Machine-learning estimates for real and hypothetical materials (not calculations)

formula	space group	system	functional	remark	result
AlSc$_3$B$_4$P$_2$	P6$_3$/mmc, hexagonal	(10-16) face	ML-r2SCAN	-	surface formation energy 1.8 J/m²
Ti solute in Rh at 500 K	-	-	ML-r2SCAN	-	ΔG$_{seg}$ at grain boundaries -0.2 eV
Cr$_2$Pd$_2$Sr	I4/mmm, tetragonal	-	ML-r2SCAN	-	bulk resistivity at room temperature 42 μΩ-cm
film of YGa$_2$(0001) (P6/mmm) on AgTcO$_4$(001) (I4$_1$/a)	-	-	ML-r²SCAN+rVV10	this method failed a lab check	work per unit area to separate the interface into two free surfaces 4.5 J/m²
LiPO3	P-1	-	ML-r2SCAN	without LO-TO splitting	highest optical phonon frequency at Γ 1274 cm⁻¹
AlMg$_2$NaSe$_4$	I-42m, tetragonal	As$_{Se}$ defect, optimal growth conditions for forming the defect	ML-r²SCAN+rVV10 with HSE06 band edges	further charges may be stable	ΔH$_f$ (E$_F$ = E$_{VBM}$ + E$_g$/2) 1.4 eV
Si$_{0.55}$Hf$_{0.27}$Al$_{0.18}$O$_{0.76}$N$_{0.76}$ glass	-	-	ML-r²SCAN+rVV10	a learned potential made the glass	mass density (ρ) 5.0 g/cm3
Ag	Fm-3m, cubic	isolated P impurity	ML-r2SCAN	-	enthalpy of dissolution of the solute from its elemental form 0.8 eV
Ni$_{12}$Fe$_4$Nb$_8$Rb$_3$KP$_{16}$	I4/mmm, tetragonal	-	ML-r2SCAN	-	modulus of rigidity (G) 43 GPa
Ga$_7$Mg$_{16}$BiAg$_8$Se$_{32}$	I-42m, tetragonal	(103) face	ML-r2SCAN	-	surface formation energy 0.5 J/m²
Cu2GeTe2S	Cc	-	ML-r²SCAN+rVV10	-	ω$_p$ 0.7 eV
PdCuTe$_2$	P-3m1, trigonal	(01-12) face	ML-PBEsol	-	work function Φ 4.9 eV
SnZnRu$_2$	Fm-3m, cubic	(311) face	ML-PBEsol	-	work function Φ 4.4 eV
Cd$_8$Hg$_{15}$Mg$_8$PbS$_{32}$	I-4, tetragonal	(103) face	ML-r2SCAN	-	surface formation energy 0.4 J/m²
Nb$_2$O$_5$–TiO$_2$–BaO glass (55 mol% Nb$_2$O$_5$, 41.9 mol% TiO$_2$, 3.1 mol% BaO)	-	-	ML-r²SCAN+rVV10	a learned potential made the glass	modulus of elasticity 77 GPa
NbNi3 on Si(001), with segregated B	-	-	ML-r²SCAN with HSE06 band edges	this method failed a lab check	barrier height Φ$_{Bn}$ 0.6 eV
NpP$_4$S$_{12}$	I4$_1$/a, tetragonal	-	ML-r2SCAN	-	modulus of rigidity (G) 7 GPa
Hg2TeSe	P21	neutral Se vacancy, Se-rich	ML-r²SCAN+rVV10	-	formation energy 1.3 eV
CuInCd$_4$Te$_2$Se$_4$	P4$_1$2$_1$2, tetragonal	-	ML-r²SCAN+rVV10	-	enthalpy of formation -0.5 eV/atom
β-Ga2O3/β-Al0.5In0.5GaO3 on β-Al1.5In0.5O3(010)	-	-	an ML model of a dielectric-dependent hybrid with spin–orbit coupling	this method failed a lab check	conduction band offset of β-Al$_{0.5}$In$_{0.5}$GaO$_3$ with respect to β-Ga$_2$O$_3$ -0.1 eV
1L PtSe$_2$/PdTe$_2$	-	-	ML-r²SCAN+rVV10	-	unrelaxed interfacial cleavage energy 0.3 J/m²
wurtz-stannite CdAg$_2$GeS$_4$	-	-	ML-HSEsol	-	enthalpy of formation -0.4 eV/atom
LaCu$_2$(0001) (P6/mmm)/AlSb(110) (F-43m) interface	-	-	ML-r²SCAN+rVV10 with HSE06 band edges	this method failed a lab check	barrier height Φ$_{Bn}$ 0.9 eV
YScSe3	Pnma	-	ML-HSE06, on the structure from r²SCAN+rVV10	-	ε$_∞$ (HSE06) 7.8